## monoclinic KRu2O13As3 (space group C2/c)
ML-r2SCAN+U results
shear modulus: 38 GPa

## monoclinic AlFe3F12 (space group C2)
ML-r²SCAN results
mh*: 10 m_0

## rhombohedral Sc3AsS2 (space group R-3m)
ML-r2SCAN+rVV10 results
estimated band gap: 0.0 eV

## scheelite-type BaWO4(001)–Au(111) interface
ML-r2SCAN+rVV10 with HSE06 band edges results
barrier height ΦBn: 3.0 eV

## R-3m NaHoS2(10-14) on Fm-3m CsCl(100)
ML-r2SCAN+rVV10 with HSE06 band edges results
remark: 4f levels left out
valence band offset Ev(film) − Ev(substrate): 2.4 eV

## monoclinic LiK5B6O12 (2 0 1) surface (space group C2)
ML-r²SCAN results
surface formation energy: 0.5 J/m2

## triclinic PdHgNa2F6 (space group P1)
ML-r²SCAN results
E_f: -2.1 eV per atom

## monoclinic NiLa2Si (1 0 0) surface (space group P21/m)
ML-RPBE results
hydrogen adsorption energy calculated with the RPBE functional: -0.7 eV

## rhombohedral Zr7Ba2O16 (space group R-3), Ba(Zr) center, at the allowed chemical potentials that minimize its formation energy
ML-r2SCAN with HSE06 band edges results
remark: further charges may be stable
defect formation energy at mid-gap: 2.6 eV

## tetragonal VZrGe (space group P4/nmm), Va(Ge) migration, path: the easiest
ML-r2SCAN on a learned potential's paths results
activation energy for migration: 1.8 eV

## RaAl4O7 (space group Pnma), Ra and Al on each other's sites, charge: 0
ML-r²SCAN results
energy cost of swapping two nearby atoms: 4.9 eV

## a-Sm2O3 on GaN
ML-r2SCAN with hybrid band edges results
remark: a learned potential made the glass; this method failed a lab check; 4f levels left out
ΔEc (barrier for electrons): 1.2 eV

## Hf2Ga3 contact to InGaP2(001)
ML-r2SCAN with HSE06 band edges results
remark: this method failed a lab check
barrier height ΦBn: 0.8 eV

## RhPt7B3 (space group Cm)
ML-r²SCAN results
E_f: -0.2 eV per atom

## orthorhombic In2Te2Se (space group Imm2), Br(Se) center
ML-r2SCAN+rVV10 with HSE06 band edges results
remark: further charges may be stable
transition level ε(0/-) measured from the VBM: 1.3 eV

## Ag3WO3F3 (space group R3)
ML-r²SCAN results
static dielectric constant ε0: 14